Note: every value here is a machine-learned estimate of the named method's result; none was calculated or measured. Some random noise has been added.

The estimated r²SCAN+rVV10 interfacial work of separation for Cu(111) bonded to Al2O3(0001) (corundum type) with an amount of S equivalent to 1/2 ML in between (remark: this method failed a lab check: a work of adhesion's change between two substrates) is 0.6 J/m2.
Property: interfacial work of separation (both surfaces relaxed, impurity retained by the one that binds it more strongly); system: the Sb(0001)/CuAl2-type Ta2Si(101) interface with an amount of H equivalent to 1/2 ML (remark: not checked against measurements); estimated r2SCAN meta-GGA value: 1.3 J/m2.
For the Ag(001)/fluorite-type CaF2(111) stack with a sheet density of 1.0e15 B atoms per cm² between the layers (remark: this method failed a lab check: a work of adhesion's change between two substrates), the estimated r²SCAN+rVV10 relaxed adhesion energy (work per area to split the interface, minimized over which surface keeps the impurity) is about 0.58 J/m2.
With the estimated r2SCAN meta-GGA functional, the relaxed work of separation for the Ir(001)/Fe2P-type Pd2Si(0001) interface with 3.7e14 atoms/cm² of C (remark: not checked against measurements) works out to about 2.5 J/m2.
Estimated r2SCAN meta-GGA predicts the relaxed separation energy per unit area for Al-terminated 211 MAX-type V2AlC(0001) coated with Bi(0001), with 2.00 ML of H at the boundary (remark: not checked against measurements) to be 0.0 J/m2.
The estimated r²SCAN+rVV10 data give the relaxed interfacial work of separation for V(110) in contact with spinel-type MgAl2O4(001) across an interface containing B at 6.9 atoms per nm² (remark: this method failed a lab check: a work of adhesion's change between two substrates) as about 1.25 J/m2.
Method: estimated r2SCAN meta-GGA; property: relaxed adhesion energy (work per area to split the interface, minimized over which surface keeps the impurity); structure: the Bi(0001)/orthorhombic perovskite-type LaScO3(010) boundary decorated with 9.9 Zr atoms per square nanometre (remark: not checked against measurements); value: 1.9 J/m2.
Within estimated r²SCAN+rVV10, the relaxed separation energy per unit area for the Nb(110)-on-lithium niobate-type LiTaO3(10-10) interface carrying Al at 5.0 atoms per nm² (remark: this method failed a lab check: a work of adhesion's change between two substrates) comes to about 1.8 J/m2.
The work of separation that estimated r2SCAN meta-GGA assigns to BaO-terminated cubic perovskite-type BaTiO3(001) covered first with an amount of Ti equivalent to 0.90 ML and then with Pd(001) (remark: not checked against measurements) is 1.78 J/m2.
With estimated r2SCAN meta-GGA, the interfacial work of separation for Re(0001) deposited over 8.4e14 atoms/cm² of O on Pb-terminated tetragonal perovskite-type PbTiO3(100) (remark: not checked against measurements) is 0.03 J/m2.
Within the estimated r²SCAN+rVV10 approximation, the relaxed work of separation for an interface holding H at 0.16 monolayer coverage between Rh(111) and lithium niobate-type LiNbO3(11-20) (remark: this method failed a lab check: a work of adhesion's change between two substrates) takes the value 1.2 J/m2.
